Formula & Space group & System & Method & Remark & Result \\
\hline
Rh₄Sn₃Bi & No. 6 & - & ML-DFT (r2SCAN) & - & unscreened intraband plasma energy 4.51 eV \\
CaAgBiF₆ & No. 102 & - & ML-r2SCAN shifted to the HSE06 gap & - & refractive index in the long-wavelength limit 1.583 \\
LiCoP₂O₇ & No. 4 & - & ML-hybrid DFT (HSE06) & - & optical polarizability 12.7 Å³ per formula unit \\
AuInSe₂ & No. 115 & - & ML-r2SCAN+rVV10 & - & bulk modulus of elasticity 36 GPa \\
Cu₂Mn₃Ti(PO₄)₆ & No. 1 & - & ML-r2SCAN+U & - & rate of change of the band gap with pressure 4 meV/GPa \\
BaPd₂Zn₄ & No. 136 & - & ML-DFT (r2SCAN) & - & width of the energy range where the principal components of Re ε differ in sign 0.000 eV \\
AgCuRhO₄ & No. 74 & - & ML-DFT (r2SCAN) & - & density of states at the Fermi level 0.469 per eV per atom \\
non-crystalline Si–Ca–Al–O–N (29.4 at.% Si, 4.1 at.% Ca, 3.7 at.% Al, 51.5 at.% O and 11.3 at.% N) & - & - & ML-r2SCAN+rVV10 & a learned potential made the glass & average cation coordination number 4.23 \\
Ru₂AlAs & No. 10 & - & ML-DFT (r2SCAN) & - & universal anisotropic index 0.29 \\
AlZn₃P₂N₆ & No. 191 & - & ML-DFT (r2SCAN) & - & E_coh per atom 4.15 eV per atom \\
Ba₂PdGaSn₄ & No. 38 & - & ML-DFT (r2SCAN) & - & ratio of bulk to shear moduli (K/G) 2.05 \\
C₇H₈Br₂ & No. 2 & - & ML-r2SCAN+rVV10 and r2SCAN & - & dimensionless Fröhlich hole–phonon coupling constant 2.88 \\
Na₄Li₃Ge₃O₁₂ & No. 218 & T = 300 K & ML-DFT (r2SCAN) & - & frequency ω at which the normalized cumulative κL reaches 90% 128 cm⁻¹ \\
CrTiCZr & No. 164 & - & ML-DFT (r2SCAN) & - & largest intraband plasma frequency 2.77 eV \\
PF₅ & No. 194 & - & ML-r2SCAN+rVV10 & - & zero-point energy 79 meV atom⁻¹ \\
TaZn₃Fe₃NiN₆ & No. 156 & - & ML-DFT (r2SCAN) & - & max. atomic moment 3.02 Bohr magnetons \\